Estimates, from a fitted model

compound | ML-estimated band gap [electron-volts]
Li4.75Ag0.25AlSe4 3.59
Y2SO6 (space group I-42m) 6.87
YbOBr0.9I0.1 3.13
Ag2ZnSn0.4Ge0.6S4 2.23
RbHSe0.98I0.02O4 4.72
Ge2Li2S8Sn3 2.18
CaNd3.6Ga0.4Ti4O15 3.67
TiMnFeSe4 (titanium manganese iron selenide) 0.63
CsRbSe (cesium rubidium selenide) 3.07
Sr3Se3BrO8 4.32
FeGa2.7Al0.3 0.39
SnB2S3F2 (space group P31m) 2.91
As6Ba2Cd3Sn2 0.44
Ba7H12Br2 3.51
Cs6ZrZn9Ga2S17 3.07
Ca4Ti2.2Hf0.8O10 (calcium titanium hafnium oxide) 3.52
Zn0.25S0.75O 3.94
SiS1.9Se0.1 3.33
Cu0.14Li0.86GaO2 (copper lithium gallium oxide) 3.05
PZrSe3 (space group P21/c) 1.46
Al0.83Ga0.17N (aluminum gallium nitride) 5.39
O5H2N4Cl2 (space group P212121) 3.45
La6InB3S15 2.60
Cs3Sb0.76Bi1.24Cl9 2.84